Surrogate-model predictions

Task: estimate the ML-HSE06 result for the P_Hf-Co_i complex in polar orthorhombic HfO2 (remark: shallow levels aren't counted).
Answer: +4/+3 thermodynamic level (from VBM) 1.59 eV

Q: What does ML-predicted HSE06 give for Ba at a site normally held by Zn with Sn on the Ga sublattice as its nearest neighbour in crystalline InGaZnO4, with Ga and Zn ordered in rows (remark: shallow levels aren't counted)?
A: The thermodynamic +2/+1 level above the valence band is 0.24 eV.

Q: What does estimated HSE06 give for the F_C substitutional defect immediately neighbouring Cl substituting for Si in 4H-SiC (remark: shallow levels aren't counted)?
A: The thermodynamic charge transition level (0/-1) from the valence band is 2.63 eV.

Q: What does ML-HSE06 give for the Au_Si-Cl_i complex in diamond cubic Si (Fd-3m) (remark: shallow levels aren't counted)?
A: The transition level above valence band (+1/0) is 0.28 eV.

Task: estimate the estimated HSE06 result for the nearest-neighbour configuration of interstitial Na and the P-on-O substitution in low quartz (SiO2) (remark: shallow levels aren't counted).
Answer: thermodynamic charge transition level (+2/+1) from the valence band 1.65 eV

Q: What does ML-estimated HSE06 give for one K atom in an interstitial position paired with S at a site normally held by O at nearest-neighbour distance in m-ZrO2 (remark: shallow levels aren't counted)?
A: The +7/+5 thermodynamic level (from VBM) is 0.78 eV.

Q: What does ML-estimated HSE06 give for the Sc monovacancy paired with substitutional As on the Sc site at nearest-neighbour distance in cubic Sc2O3 (Ia-3) (remark: shallow levels aren't counted)?
A: The transition level above valence band (-3/-5) is 5.25 eV.

Q: What does ML-HSE06 give for the Ge_Si-Lu_Si complex in beta-Si3N4 (P63/m) (remark: shallow levels aren't counted)?
A: The (-1/-3) level measured from the valence band maximum is 5.01 eV.

Task: estimate the estimated HSE06 result for La on Ga's site next to S on O's site in β-Ga2O3 (remark: shallow levels aren't counted).
Answer: +2/0 level, VBM-referenced 1.8 eV

Task: estimate the ML-HSE06 result for a vacant nitrogen site paired with interstitial chlorine in h-BN (P63/mmc) (remark: shallow levels aren't counted).
Answer: (+1/0) level measured from the valence band maximum 2.16 eV

Task: estimate the ML-predicted HSE06 result for the B_Zr substitutional defect next to Ta at a site normally held by Si in zircon-type ZrSiO4 (remark: shallow levels aren't counted).
Answer: thermodynamic charge transition level (-3/-4) from the valence band 6.43 eV

Task: estimate the estimated HSE06 result for a complex of a Cu atom occupying a Sn site and In on the Sn site in cassiterite (SnO2) (remark: shallow levels aren't counted).
Answer: position of the 0/-1 level above the VBM 1.03 eV

Task: estimate the ML-predicted HSE06 result for a single Cu interstitial in the first coordination shell of interstitial Be in alpha-Al2O3 (R-3c) (remark: shallow levels aren't counted).
Answer: ε(+3/+1) − E_V 5.21 eV

Task: estimate the ML-predicted HSE06 result for one F atom in an interstitial position as a nearest neighbour of one K atom in place of a host Si atom in zinc-blende SiGe (an ordered alloy) (remark: shallow levels aren't counted).
Answer: transition level for 0/-1 relative to the VBM 0.56 eV

Task: estimate the surrogate HSE06 result for B on Al's site next to Cl on N's site in wurtzite AlN (remark: shallow levels aren't counted).
Answer: ε(0/-1) referenced to the valence band edge 5.58 eV

Task: estimate the ML-estimated HSE06 result for the F_i-Mn_i complex in hexagonal La2O3 (P-3m1) (remark: shallow levels aren't counted).
Answer: +3/+2 level, VBM-referenced 1.6 eV

Q: What does ML-estimated HSE06 give for Al at a Si site next to Te substituting for N in orthorhombic Si2N2O (remark: shallow levels aren't counted)?
A: The thermodynamic charge transition level (+2/+1) from the valence band is 0.51 eV.

Task: estimate the estimated HSE06 result for the first-neighbour pair formed by Ta occupying one Zr site and W substituting for Hf in Hf0.5Zr0.5O2 in hafnia's polar orthorhombic form, with Hf and Zr in alternate (001) planes (remark: shallow levels aren't counted).
Answer: transition level above valence band (0/-1) 4.63 eV

Q: What does ML-predicted HSE06 give for one S atom in place of a host O atom next to substitutional As on the In site in bixbyite In2O3 (Ia-3) (remark: shallow levels aren't counted)?
A: The +4/+2 ionization level above the VBM is 0.97 eV.

Q: What does ML-estimated HSE06 give for Ge occupying one W site next to the S_Se substitutional defect in 2H-WSe2 (remark: shallow levels aren't counted)?
A: The ε(0/-1) above the valence band maximum is 0.35 eV.

Task: estimate the estimated HSE06 result for substitutional S on the Zn site immediately neighbouring a vacancy on the Zn sublattice in zinc-blende ZnS (F-43m) (remark: shallow levels aren't counted).
Answer: thermodynamic charge transition level (+1/0) from the valence band 0.43 eV

Task: estimate the ML-predicted HSE06 result for the Nb-on-Ga substitution next to S at a site normally held by N in hexagonal GaN (remark: shallow levels aren't counted).
Answer: +3/+2 charge-state transition energy above the VBM 1.35 eV